Within ML-DFT-r2SCAN, K2O6PaSb (space group Fm-3m) is found to have a modulus of elasticity in shear of 89 GPa.
Al2N4SnZr (space group Pmn21) was studied in ML-HSEsol, where its estimated bandgap energy equals 2.3 eV.
Within ML-DFT-r2SCAN, BaCaNi3 (space group Cmcm) is found to have a ρ(300 K) of 28 micro-ohm cm.
Within ML-r²SCAN+rVV10 with HSE06 band edges, V_As in AsFrRb2 (space group Fm-3m) (in the growth that favours it most) (remark: further charges may be stable) is found to have a formation energy (E_F = E_g/2) of 0.5 eV.
Neutral V_Se in Ge10S2Se5Te3 (space group C2) (Se-rich) was studied in ML-DFT-r2SCAN, where its defect formation energy equals 2.1 eV.
monolayer Sb2Te3 on Y(0001) was studied in ML-r²SCAN+rVV10 with HSE06 band edges (remark: this method failed a lab check), where its n-type Schottky barrier equals -0.1 eV.
O5SiW (space group Pnma) was studied in ML-r²SCAN+U, where its estimated bandgap energy equals 2.9 eV.
Within ML-DFT-r2SCAN, amorphous Se53Mg24B23 oxide (remark: a learned potential made the glass) is found to have a low-frequency dielectric constant of 7.4.
the cubic Al(100)/orthorhombic Cu2MgSiSe4(110) interface was studied in ML-r²SCAN+rVV10 with HSE06 band edges (remark: this method failed a lab check), where its n-type Schottky barrier equals 1.0 eV.
BeBr6Pt(130) (space group C2221) (from the bulk band edges) was studied in ML-DFT-HSE06, where its ionisation energy equals 7.7 eV.
Within ML-r²SCAN+rVV10 with HSE06 band edges, a cubic KBr(100)/cubic BeSe(110) junction is found to have a valence band discontinuity ΔE_v (positive if higher in KBr) of -1.0 eV.
Within ML-DFT-r2SCAN, BNi2Pd(131) (space group Cmcm) is found to have a WF of 5.0 eV.